Estimates for ideal, clean interfaces

formula, theory, remark, work of separation [J/m²]
I4/mmm HfH2(101) on P6/mmm SrAg5(0001), ML-estimated r2SCAN+rVV10, -, 1.93
tetragonal MgF₂(100) on cubic BN(110), ML-estimated r2SCAN+rVV10, -, 0.74
NaCl-type ErAs(100) on tetragonal BaZrN₂(001), ML-estimated r2SCAN+rVV10, this method failed a lab check: work of separation, 1.2
C2/m Ta2Te3(20-1) on Pnma Ni3B(010), ML-estimated r2SCAN+rVV10, -, 1.81
CrB-type TaB(111) on cubic ScNiBi(110), ML-estimated r2SCAN+rVV10, this method failed a lab check: work of separation, 2.92
Pnma TiB(101) on P63/mmc Ti(10-10), ML-estimated r2SCAN+rVV10, -, 5.34
hexagonal YSi₂(101̄0) on cubic YP(100), ML-estimated r2SCAN+rVV10, -, 1.03
Ag(001)/LaGaO₃(100) stack, ML-estimated r2SCAN+rVV10, this method failed a lab check: a work of adhesion's change between two substrates, 0.92
face-centered cubic Au(100) on pyrite-type PdAs₂(110), ML-estimated r2SCAN+rVV10, -, 1.81
Pm-3m TmTl(111) on Pm-3m NbIr3(100), ML-estimated r2SCAN+rVV10, -, 3.92
orthorhombic Pd₇Se₄(010) on cubic SrO(100), ML-estimated r2SCAN+rVV10, this method failed a lab check: work of separation, 0.97
Im-3m V(100) on Fd-3m LuRh2(110), ML-estimated r2SCAN+rVV10, -, 4.88